Surrogate-model predictions

crystal; space group; case; theory; migration barrier [eV]
silicon carbide; F-43m; interstitial Bi diffusion, 3C, q=+3; ML-r²SCAN; 3.17
yttrium oxyfluoride; R-3m; interstitial Mn diffusion, rhombohedral, q=0; ML-predicted r²SCAN; 1.8